interface of In0.0625Al0.625Ga0.3125As0.9375P0.0625 with In0.4375Al0.5625As, coherently strained to (110)-oriented InP
functional: ML-HSE06 with spin–orbit coupling
remark: this method failed a lab check
electron barrier from the first layer into the second layer: -0.06 eV

GaAs0.6875Sb0.3125/In0.625Al0.375As0.4375P0.5625 on In0.5625Al0.4375As(001)
functional: ML-HSE06 with spin–orbit coupling
remark: this method failed a lab check
electron barrier from the first layer into the second layer: 0.30 eV

interface of Al0.25Ga0.75As with Al0.3125Ga0.6875As, coherently strained to (001)-oriented GaAs
functional: ML-HSE06 with spin–orbit coupling
remark: this method failed a lab check
electron barrier from the first layer into the second layer: 0.06 eV

interface of Al0.4375Ga0.5625As0.625P0.375 with In0.75Ga0.25As0.0625P0.9375, coherently strained to (001)-oriented AlAs0.5625P0.4375
functional: ML-HSE06 with spin–orbit coupling
remark: this method failed a lab check
electron barrier from the first layer into the second layer: -0.30 eV

interface of GaSb with In0.6875Al0.3125As0.5625Sb0.4375, coherently strained to (001)-oriented Si0.875Sn0.125
functional: ML-HSE06 with spin–orbit coupling
remark: this method failed a lab check
electron barrier from the first layer into the second layer: -0.31 eV

CdSe/Al0.875Ga0.125P0.5625Sb0.4375 on In0.25Ga0.75As(001)
functional: ML-HSE06 with spin–orbit coupling
remark: this method failed a lab check
electron barrier from the first layer into the second layer: 0.86 eV

Al0.125Ga0.875As/In0.4375Ga0.5625P on AlAs0.6875Sb0.3125(001)
functional: ML-HSE06 with spin–orbit coupling
remark: this method failed a lab check
electron barrier from the first layer into the second layer: 0.19 eV

interface of InP with In0.3125Al0.625Ga0.0625As0.375Sb0.625, coherently strained to (001)-oriented GaSb
functional: ML-HSE06 with spin–orbit coupling
remark: this method failed a lab check
electron barrier from the first layer into the second layer: 0.67 eV

Ge/Si0.71875Ge0.28125 on Si(001)
functional: ML-HSE06 with spin–orbit coupling
remark: this method failed a lab check
electron barrier from the first layer into the second layer: -0.31 eV

interface of GaP with Al0.5Ga0.5As, coherently strained to (001)-oriented Zn0.375Mg0.625S
functional: ML-HSE06 with spin–orbit coupling
remark: this method failed a lab check
electron barrier from the first layer into the second layer: 0.09 eV

interface of CdS0.625Te0.375 with Zn0.5Mg0.5Se0.125Te0.875, coherently strained to (001)-oriented Al0.75Ga0.25Sb
functional: ML-HSE06 with spin–orbit coupling
remark: this method failed a lab check
electron barrier from the first layer into the second layer: 1.19 eV

In0.5Al0.375Ga0.125P/In0.1875Ga0.8125As on GaAs(001)
functional: ML-HSE06 with spin–orbit coupling
remark: this method failed a lab check
electron barrier from the first layer into the second layer: -0.41 eV

interface of Al0.1875Ga0.8125Sb with In0.25Ga0.75As0.8125Sb0.1875, coherently strained to (110)-oriented AlAs
functional: ML-HSE06 with spin–orbit coupling
remark: this method failed a lab check
electron barrier from the first layer into the second layer: -0.06 eV

GaAs0.5P0.5/Al0.0625Ga0.9375P on In0.3125Ga0.6875As(110)
functional: ML-HSE06 with spin–orbit coupling
remark: this method failed a lab check
electron barrier from the first layer into the second layer: 0.04 eV

interface of GaAs0.875P0.125 with In0.0625Al0.9375As0.125P0.875, coherently strained to (110)-oriented GaAs
functional: ML-HSE06 with spin–orbit coupling
remark: this method failed a lab check
electron barrier from the first layer into the second layer: -0.15 eV

interface of Cd0.0625Mg0.9375Se with ZnS0.25Te0.75, coherently strained to (110)-oriented InP
functional: ML-HSE06 with spin–orbit coupling
remark: this method failed a lab check
electron barrier from the first layer into the second layer: -0.01 eV

GaP/In0.125Ga0.875As0.5P0.5 on AlAs0.4375P0.5625(001)
functional: ML-HSE06 with spin–orbit coupling
remark: this method failed a lab check
electron barrier from the first layer into the second layer: 0.14 eV

CdTe/Hg0.0625Cd0.4375Mg0.5Te on MgSe0.125Te0.875(110)
functional: ML-HSE06 with spin–orbit coupling
remark: this method failed a lab check
electron barrier from the first layer into the second layer: 0.35 eV

interface of In0.5Ga0.5As0.5Sb0.5 with In0.375Al0.625P0.125Sb0.875, coherently strained to (001)-oriented GaSb
functional: ML-HSE06 with spin–orbit coupling
remark: this method failed a lab check
electron barrier from the first layer into the second layer: 0.97 eV

interface of In0.125Ga0.875P with In0.3125Al0.6875As0.875P0.125, coherently strained to (001)-oriented InP
functional: ML-HSE06 with spin–orbit coupling
remark: this method failed a lab check
electron barrier from the first layer into the second layer: 0.39 eV

interface of AlAs0.5Sb0.5 with In0.1875Al0.25Ga0.5625As0.875Sb0.125, coherently strained to (001)-oriented In0.25Ga0.75As
functional: ML-HSE06 with spin–orbit coupling
remark: this method failed a lab check
electron barrier from the first layer into the second layer: -0.24 eV

GaAs0.125Sb0.875/In0.3125Al0.6875As0.75Sb0.25 on AlSb(001)
functional: ML-HSE06 with spin–orbit coupling
remark: this method failed a lab check
electron barrier from the first layer into the second layer: 0.19 eV

interface of GaAs0.5P0.5 with AlAs0.5625P0.4375, coherently strained to (110)-oriented Al0.9375Ga0.0625P0.75Sb0.25
functional: ML-HSE06 with spin–orbit coupling
remark: this method failed a lab check
electron barrier from the first layer into the second layer: -0.29 eV

interface of In0.375Ga0.625As with AlAs0.5625P0.4375, coherently strained to (001)-oriented GaAs
functional: ML-HSE06 with spin–orbit coupling
remark: this method failed a lab check
electron barrier from the first layer into the second layer: 0.24 eV